Sc3N2S2 (R-3m) by ML-DFT (r2SCAN) => G 55 GPa
ZrCu$_5$Al$_7$ (Imm2) by ML-DFT (r2SCAN) => compression modulus 131 GPa
Ni(111) on a scheelite-structured CaWO$_4$(112) substrate by ML-r²SCAN+rVV10 (remark: this method failed a lab check) => ideal work of separation 0.88 J/m2
(001)-oriented Cu$_2$SrTe$_3$ surface (C2/m) by ML-RPBE => DFT-RPBE CO adsorption energy -0.25 eV
Ti$_2$AlB$_6$ (P6/mmm), B vacancy hopping, path: the easiest by ML-r²SCAN on a learned potential's paths => barrier height for migration 1.29 eV
monolayer ZrS3 on Au(110) by ML-r²SCAN+rVV10 => unrelaxed separation energy per unit area 0.71 J/m2
CaCe$_4$Mn$_2$AgSe$_{10}$ (Fmmm), native Se interstitial (Se$_{i}$) by ML-hybrid DFT (HSE06) (remark: further charges may be stable) => trap level E$_t$ − E$_v$ (0/−1) 0.92 eV
(211)-oriented YBe$_3$N surface (Pm$\bar{3}$m) by ML-DFT (r2SCAN) => surface energy γ 1.26 J/m2
film of YNi$_5$ on AlGaN$_2$(10$\bar{1}$0) by ML-r²SCAN with HSE06 band edges (remark: this method failed a lab check) => n-type Schottky barrier 2.12 eV
film of TaPt$_3$ on N-terminated diamond(110) by ML-r²SCAN with HSE06 band edges (remark: this method failed a lab check) => n-type Schottky barrier 2.50 eV
CaCd$_2$ZnTe$_4$ (I$\bar{4}$) by ML-HSEsol => heat of formation -0.75 eV/atom
amorphous Al42La39Ge19 oxide by ML-DFT (r2SCAN) (remark: a learned potential made the glass) => ΔE$_{form}$ -3.18 eV/atom
La$_3$AgSb$_{10}$Te$_2$S$_{18}$ (P$\bar{1}$) by ML-r²SCAN and r²SCAN+rVV10 => static dielectric constant κ 47.6
Re$_4$FeC (Pmm2) by ML-r²SCAN, quasi-harmonic to first order => r²SCAN orientation-averaged coefficient of linear thermal expansion at 300 K 5.3 ppm/K
TaO(PO$_4$) (P2$_1$3), at 300 K by ML-r²SCAN+U => isotope-pure lattice thermal conductivity (LTC) 2.92 W/m·K
Ir$_2$W$_3$O$_{12}$ (Cmm2), Ir-site vanadium by ML-hybrid DFT (HSE06) (remark: further charges may be stable) => trap level E$_t$ − E$_v$ (+1/0) 0.39 eV
Sc(0001)–single-layer MoSSe (S side down) interface by ML-r²SCAN+rVV10 => unrelaxed separation energy per unit area 3.03 J/m2
TiGeO4 (Cmmm), Tb on the Ti site by an ML model of the study of a defect (r²SCAN, against HSE06's band edges, with one trapped carrier's self-interaction removed) (remark: further charges may be stable) => formation energy of the defect with the Fermi level at mid-gap, under growth conditions that favour it 2.77 eV
BaSrSnO$_3$(CN$_2$) (R3c) by ML-PBE0 (remark: without LO-TO splitting) => top zone-centre optical mode 2244 1/cm
Sr$_5$Sc$_3$ (I4/mcm) by ML-DFT (r2SCAN) => heat of formation 0.17 eV/atom
Bi$_2$Te$_2$Se(0001) (R$\bar{3}$m) with a FePt(101) (P4/mmm) overlayer by ML-r²SCAN+rVV10 (remark: this method failed a lab check) => ideal work of separation 1.11 J/m2
VMn$_4$Co$_{10}$Si$_5$ (R$\bar{3}$m) by ML-DFT (r2SCAN) => predicted E$_{gap}$ 0.00 eV
film of YRh on ZnS(110) by ML-DFT (r2SCAN) => interfacial energy γ -0.87 J/m2
Cs2Mo4O13 (P63) by ML-r²SCAN+U and HSE06 => static dielectric constant κ 10.5
BaCaPd$_2$In$_2$ (P$\bar{3}$m1) by ML-DFT (r2SCAN) => ω$_p$ 4.43 eV
Sr$_2$GaPaO$_6$ (Pbca) by ML-DFT (r2SCAN) => hole mass 2.05 mₑ
Ag$_2$ZnGa$_2$S$_5$ (Cm), vacancy on the S sublattice (V$_{S}$) by ML-hybrid DFT (HSE06) (remark: further charges may be stable) => trap level E$_t$ − E$_v$ (0/−1) 1.44 eV
Rb$_2$Mg$_3$Bi$_4$ (Fmmm) by ML-DFT (r2SCAN) => G 8.9 GPa
HfZr$_5$N$_5$ (R3) by ML-DFT (r2SCAN) => heat of formation -1.81 eV/atom
TiS$_2$–single-layer BiOI interface by ML-r²SCAN+rVV10 => unrelaxed separation energy per unit area 0.23 J/m2
film of KN$_3$(101) (I4/mcm) on BaMoO$_4$(101) (I4$_1$/a) by ML-r²SCAN+rVV10 with HSE06 band edges => VBM of KN$_3$ relative to BaMoO$_4$ 1.51 eV
MgCdTe2 (Pmc21), Co on Mg's site by ML-r²SCAN+rVV10 with HSE06 band edges (remark: further charges may be stable) => trap level E$_t$ − E$_v$ (0/−1) 1.94 eV